According to ML-r2SCAN, the (10-14) surface of Ba3Zr9V6C2O32 (space group R3m) (from the bulk band edges) has an IP of 5.86 eV. At the ML model of a dielectric-dependent hybrid+SOC level, BaZr0.75Ti0.25O3/Ba0.5Sr0.5ZrO3 on SrZrO3(001) (remark: this method failed a lab check) shows a band offset VBM(BaZr0.75Ti0.25O3) − VBM(Ba0.5Sr0.5ZrO3) of 0.29 eV. According to ML-r2SCAN+rVV10, the neutral K vacancy in KRhU2S4 (space group #63) (K-rich) has a formation enthalpy of 2.65 eV. According to ML-r2SCAN, Cd2Al2O5 (space group #46) (remark: without LO-TO splitting) has a highest Γ-point phonon frequency of 807 cm-1.